| Compound | Space group | Theory | Result |
|---|---|---|---|
| Mn2B3 | P-3m1 | ML-r2SCAN | energy of formation -0.3 eV/atom |
| Ti₂CrRu₂ (001) | I4/mmm | ML-r2SCAN | surface energy 2.6 J/m2 |
| HSnTeO₆ | C2/c | ML-r2SCAN and HSE06 | static permittivity 9 |
| Mn3GeN | Cmcm | ML-r2SCAN, from the Fermi surface | mean plasma frequency 2.4 eV |